Estimates for ideal, clean interfaces

I41md NbAs(001) on Pm-3m BaNbO3(100) by ML-predicted r²SCAN+rVV10 → work of separation 3 J/m²
hexagonal Hf(101̄1) on top of orthorhombic InSbS₃(001) by ML-predicted r²SCAN+rVV10 (remark: this method failed a lab check: work of separation) → work of separation 3.4 J/m²
Ru(0001)/Mg-terminated MgB₂(0001) (aluminium diboride type) stack by ML-predicted r²SCAN+rVV10 (remark: this method has passed no lab check, and failed one on pairs that react) → work of separation 3.6 J/m²
F-43m CdS(100) on Fm-3m LiF(100) by ML-predicted r²SCAN+rVV10 → work of separation 0.4 J/m²